FeCo3Sn4 [No. 187] | ML-DFT (r2SCAN) | plasma frequency: 3.3 eV